Estimated by a model fitted to DFT

When a SrSn(010) [Cmcm]/HfO2(110) [Pca21] junction is calculated with ML-r²SCAN+rVV10 (remark: this method failed a lab check: work of separation), the W_sep is 1.5 J/m2. When a Hf2Ge(211) [I4/mcm]/RuAl(110) [Pm-3m] junction is calculated with ML-r²SCAN+rVV10, the W_sep is 4.1 J/m2. We ran ML-r²SCAN+rVV10 on an InGaP2(100) [P-4m2] [zincblende (110)]/MgGeAs2(001) [I-42d] junction and found that its W_sep is 1.3 J/m2. We ran ML-r²SCAN+rVV10 on a Nb2C(011) [Pnma]/Zr3O(10-11) [R-3c] junction and found that its W_sep is 3.4 J/m2. When a La(0001) [P63/mmc]/RbSmO2(0001) [R-3m] junction is calculated with ML-r²SCAN+rVV10 (remark: this method failed a lab check: work of separation), the W_sep is 0.3 J/m2. We ran ML-r²SCAN+rVV10 on a CuAu3(111) [Pm-3m]/HoAs(100) [Fm-3m] junction and found that its W_sep is 1.6 J/m2. We ran ML-r²SCAN+rVV10 on Pm-3m Cu3Au(100) on P63mc GaN(11-20) (remark: this method failed a lab check: work of separation) and found that its W_sep is 2.1 J/m2. When an YSF(0001) [P63/mmc]/HgF2(111) [Fm-3m] junction is calculated with ML-r²SCAN+rVV10, the W_sep is 1.1 J/m2. When a PaIr3(110) [Pm-3m]/Ni2B(211) [I4/mcm] junction is calculated with ML-r²SCAN+rVV10, the W_sep is 4.5 J/m2. We ran ML-r²SCAN+rVV10 on a TmMg(110) [Pm-3m]/Ag(111) [Fm-3m] junction and found that its W_sep is 2.4 J/m2. When a NaN3(01-12) [R-3m]/Ba3GeO(010) [Pnma] junction is calculated with ML-r²SCAN+rVV10, the W_sep is 0.5 J/m2. We ran ML-r²SCAN+rVV10 on a NbRh3(111) [Pm-3m]/InSe(0001) [P63/mmc] junction (remark: this method failed a lab check: work of separation) and found that its W_sep is 1.3 J/m2. We ran ML-r²SCAN+rVV10 on a MnPt(101) [P4/mmm]/MoP(10-11) [P-6m2] junction and found that its W_sep is 3.4 J/m2. When a W2B(001) [I4/mcm]/CaGeN2(001) [I-42d] junction is calculated with ML-r²SCAN+rVV10 (remark: this method failed a lab check: work of separation), the W_sep is 3.9 J/m2. When an YB2(10-10) [P6/mmm]/NiSb(10-11) [P63/mmc] junction is calculated with ML-r²SCAN+rVV10, the W_sep is 3.6 J/m2. We ran ML-r²SCAN+rVV10 on a TaNi2(001) [I4/mmm]/Pt6Si5(001) [P21/m] junction and found that its W_sep is 4.3 J/m2. We ran ML-r²SCAN+rVV10 on a NiS(10-11) [R3m]/Hf(10-11) [P63/mmc] junction and found that its W_sep is 3.9 J/m2. We ran ML-r²SCAN+rVV10 on a SrNb2O6(010) [P21/c]/ZnS(110) [F-43m] junction and found that its W_sep is 0.6 J/m2. We ran ML-r²SCAN+rVV10 on a ZrTe2(0001) [P-3m1]/Y2BiO2(001) [I4/mmm] junction and found that its W_sep is 1.9 J/m2. When a Ni(100) [Fm-3m]/NiGe(001) [Pnma] junction is calculated with ML-r²SCAN+rVV10, the W_sep is 3.8 J/m2. We ran ML-r²SCAN+rVV10 on Ca(001) on a SnO2(101) substrate (remark: this method failed a lab check: a work of adhesion's change between two substrates) and found that its W_sep is 3.4 J/m2. When a Ti2AlC(0001) [P63/mmc]/PdSb2(100) [Pa-3] junction is calculated with ML-r²SCAN+rVV10, the W_sep is 3.1 J/m2. When a Zr5Ge3(10-10) [P63/mcm]/LaCu2(10-11) [P6/mmm] junction is calculated with ML-r²SCAN+rVV10, the W_sep is 2.7 J/m2. When an YH2(111) [Fm-3m]/BeSe(110) [F-43m] junction is calculated with ML-r²SCAN+rVV10 (remark: this method failed a lab check: work of separation), the W_sep is 0.8 J/m2.